Predictions of a model fitted to DFT for possibly hypothetical materials (not first-principles results)

Within ML-r²SCAN+rVV10, C20F26N4 (P-1) is found to have a shear sound velocity of 1.6 km s⁻¹.
Within ML-r²SCAN+U, MnNaNbO4 (Pnma) is found to have a Debye temperature ΘD based on the mean phonon frequency ⟨ω⟩ of 624 K.
Ca2O(CN2) (Pmn21) was studied in ML-r²SCAN+rVV10, where its total magnetic moment per atom equals 0.00 μB/atom.
Within ML-HSE06, AuK3Se2 (R-3c) is found to have an estimated band gap including spin-orbit coupling of 3.0 eV.
Within ML-r2SCAN, Cu25Li3Zn3 (P-62m) is found to have an interband contribution to ε2 at 1.25 eV of 8.
TiMn3B4 (P21/m) was studied in ML-r2SCAN, where its magnetic energy difference ΔE = E_other − EFM (lowest-energy other order) equals -2 meV per magnetic atom.
Within ML-r²SCAN shifted to the HSE06 gap, Gd3NbO4Se3 (Pna21) is found to have an Abbe number of 10.
Within ML-r2SCAN, NbO5Y2 (I4/m) is found to have a B/G of 2.3.
Within ML-r2SCAN, NTeZr2 (R3m) is found to have a ρλ product along the least favorable axis of 18 ×10⁻¹⁶ Ω m².
CdZnS2 (Cm) was studied in ML-r2SCAN, where its energy offset between the first and second valence bands equals 0.03 eV.
C8H15BrFNO4 (P-1) was studied in ML-r²SCAN+rVV10, where its energy offset between the first and second valence bands equals 0.01 eV.
Within ML-r²SCAN shifted to the HSE06 gap, BaH3NaPt (P63/mmc) is found to have an estimated blueshift of the absorption onset from the bandgap of 0.40 eV.